Compound; Theory; Remark; Energy of formation [eV/atom]
glassy silicon-antimony-tellurium (26 at.% Si, 7 at.% Sb and 67 at.% Te); ML-r2SCAN+D3; a learned potential made the glass; 0.0
glassy germanium-silicon-antimony-tellurium (6 at.% Ge, 7 at.% Si, 11 at.% Sb and 76 at.% Te); ML-r2SCAN+D3; a learned potential made the glass; 0.1
glassy Mg22.3Y17.9Si3.5O56.2; ML-r2SCAN meta-GGA; a learned potential made the glass; -3.2
amorphous Al47Si38Y15 oxynitride with 22% N; ML-r2SCAN meta-GGA; a learned potential made the glass; -2.7
glassy gallium-antimony-tellurium-sulfur (14 at.% Ga, 3 at.% Sb, 8 at.% Te and 75 at.% S); ML-r2SCAN+D3; a learned potential made the glass; -0.2
glassy germanium-silicon-antimony-selenium (30 at.% Ge, 14 at.% Si, 8 at.% Sb and 48 at.% Se); ML-r2SCAN+D3; a learned potential made the glass; -0.1
amorphous Si29Ge5S66; ML-r2SCAN+D3; a learned potential made the glass; -0.6
amorphous As64In21Ta15 oxynitride with 17% N; ML-r2SCAN meta-GGA; a learned potential made the glass; -1.9
glassy gallium-germanium-tellurium-selenium-sulfur (11 at.% Ga, 6 at.% Ge, 15 at.% Te, 32 at.% Se and 36 at.% S); ML-r2SCAN+D3; a learned potential made the glass; -0.2
amorphous Ge38Sb3S43Se16; ML-r2SCAN+D3; a learned potential made the glass; -0.2
glassy Ti22.8Si9.7Sc2.1O60.2N5.2; ML-r2SCAN meta-GGA; a learned potential made the glass; -2.8
glassy Si20.1Y10.4Sc8.1O48.5N12.9; ML-r2SCAN meta-GGA; a learned potential made the glass; -2.9
amorphous Al64Si30Ti6 oxynitride with 15% N; ML-r2SCAN meta-GGA; a learned potential made the glass; -2.7
glassy gallium-germanium-arsenic-tellurium (16 at.% Ga, 7 at.% Ge, 29 at.% As and 48 at.% Te); ML-r2SCAN+D3; a learned potential made the glass; 0.0
glassy Si30.3Sr4.5O65.2; ML-r2SCAN meta-GGA; a learned potential made the glass; -3.0
glassy germanium-selenium (13 at.% Ge and 87 at.% Se); ML-r2SCAN+D3; a learned potential made the glass; 0.0
glassy Ta12.7Ti12.3Al7.5O67.5; ML-r2SCAN meta-GGA; a learned potential made the glass; -2.9
glassy Al27.3Si14.1O37.5N21.1; ML-r2SCAN meta-GGA; a learned potential made the glass; -2.3
amorphous As22Sb8Ge9Te51Se10; ML-r2SCAN+D3; a learned potential made the glass; 0.1
glassy Ga25.9Ta10.1O64; ML-r2SCAN meta-GGA; a learned potential made the glass; -2.5
glassy Si29.4Y2.7Sc2O65.9; ML-r2SCAN meta-GGA; a learned potential made the glass; -3.0
amorphous Ga11Ge15Te74; ML-r2SCAN+D3; a learned potential made the glass; 0.0
glassy Si27.5La10.2O46.1N16.2; ML-r2SCAN meta-GGA; a learned potential made the glass; -2.6
glassy Ge3As7; ML-r2SCAN+D3; a learned potential made the glass; 0.0
glassy germanium-arsenic-selenium (21 at.% Ge, 17 at.% As and 62 at.% Se); ML-r2SCAN+D3; a learned potential made the glass; -0.1
glassy Si24.7Sc5.2Al2.7Ta1.7O65.6; ML-r2SCAN meta-GGA; a learned potential made the glass; -3.0
glassy Si15.8Y12.4Sr6.8Hf2.6O62.3; ML-r2SCAN meta-GGA; a learned potential made the glass; -3.3
amorphous S87Ti13 oxide; ML-r2SCAN meta-GGA; a learned potential made the glass; -2.0
amorphous Al65Si24Sc11 oxide; ML-r2SCAN meta-GGA; a learned potential made the glass; -3.1
amorphous Si57Mg22Y21 oxynitride with 7% N; ML-r2SCAN meta-GGA; a learned potential made the glass; -3.0
amorphous Ta61S39 oxide; ML-r2SCAN meta-GGA; a learned potential made the glass; -2.6
amorphous Si51Sc44Y5 oxide; ML-r2SCAN meta-GGA; a learned potential made the glass; -3.3